compound & symmetry & theory & efficiency of an ideal solar cell 0.5 μm thick by direct absorption [%] \\
\hline
TiF$_6$ & C2/c & ML-r2SCAN+U+rVV10 shifted to the HSE06 gap & 0.0 \\
YScIn2O6 & Pnma & ML-r2SCAN shifted to the HSE06 gap & 0.0 \\
CuHg2LuTe4 & Pmn21 & ML-r2SCAN+rVV10 shifted to the HSE06 gap & 28.3 \\
Sr2CaV2O8 & R-3m & ML-r2SCAN shifted to the HSE06 gap & 0.0 \\
CaLa2HfO6 & P21/c & ML-r2SCAN shifted to the HSE06 gap & 0.0 \\
KSr$_3$Pm$_2$TlS$_{10}$ & Pc & ML-r2SCAN shifted to the HSE06 gap & 9.1 \\
Na2InIO6 & R3 & ML-r2SCAN shifted to the HSE06 gap & 0.0 \\
ordered Rb$_2$AgAs$_{0.5}$P$_{0.5}$ & Amm2 & ML-r2SCAN shifted to the HSE06 gap & 16.4 \\
LaMgTlSe3 & No. 119 & ML-r2SCAN+rVV10 shifted to the HSE06 gap & 5.6 \\
C$_{11}$H$_{16}$N$_2$O$_6$Ni & P1 & ML-r2SCAN+rVV10 shifted to the HSE06 gap & 0.0 \\
CsAgSe & Cmcm & ML-r2SCAN+rVV10 shifted to the HSE06 gap & 3.1 \\
KGeCl$_2$F & P2$_1$/m & ML-r2SCAN+rVV10 shifted to the HSE06 gap & 0.0 \\
Rb$_4$MnZn$_4$F$_{14}$ & P3m1 & ML-r2SCAN+U shifted to the HSE06 gap & 0.1 \\
GeCu(SO$_4$)(OH)$_2$ & P2$_1$/m & ML-r2SCAN+rVV10 shifted to the HSE06 gap & 0.0 \\
K2CuOsCl8 & P-1 & ML-r2SCAN+rVV10 shifted to the HSE06 gap & 18.9 \\
Ca$_3$O$_2$(HfO$_3$)$_2$ & P2$_1$/c & ML-r2SCAN shifted to the HSE06 gap & 0.0 \\
Ca$_3$Cd$_3$Sb$_2$As$_2$O$_{18}$ & R$\bar{3}$c & ML-r2SCAN shifted to the HSE06 gap & 0.2 \\
walstromite (BaCa$_2$Si$_3$O$_9$) & - & ML-r2SCAN shifted to the HSE06 gap & 0.0 \\
Na$_3$PdF$_7$ & Cm & ML-r2SCAN+U shifted to the HSE06 gap & 0.0 \\
CuF$_6$ & C2/c & ML-r2SCAN+U+rVV10 shifted to the HSE06 gap & 15.3 \\
Ca$_2$Ni$_2$ZnMnO$_8$ & C2/m & ML-r2SCAN+U shifted to the HSE06 gap & 14.2 \\
Sr6N2Te3 & I4/mmm & ML-r2SCAN+rVV10 shifted to the HSE06 gap & 19.5 \\
Cs6LiCd4CoCl18 & P-1 & ML-r2SCAN shifted to the HSE06 gap+SOC & 21.2 \\
Tl$_2$Ti(OH)$_6$ & P$\bar{3}$ & ML-r2SCAN+rVV10 shifted to the HSE06 gap & 0.0 \\
LiTlThS3 & Cmcm & ML-r2SCAN+rVV10 shifted to the HSE06 gap & 1.4 \\
YMgAuO3 & P21/m & ML-r2SCAN shifted to the HSE06 gap & 2.8 \\
K8Mg6Zn3Fe2Te15 & P-1 & ML-r2SCAN+rVV10 shifted to the HSE06 gap & 6.6 \\
RbY2BiAl2Ti2O12 & Cm & ML-r2SCAN shifted to the HSE06 gap & 0.0 \\
C$_8$H$_{24}$Cl$_2$CuP$_4$O$_8$ & C2/c & ML-r2SCAN+rVV10 shifted to the HSE06 gap & 0.1 \\
Ca$_3$AsN & C2/m & ML-r2SCAN+rVV10 shifted to the HSE06 gap & 21.8 \\
HfSn$_2$S$_4$ & Pbam & ML-r2SCAN shifted to the HSE06 gap & 22.2 \\
Be2C2O7 & C2/m & ML-r2SCAN+U shifted to the HSE06 gap & 0.1 \\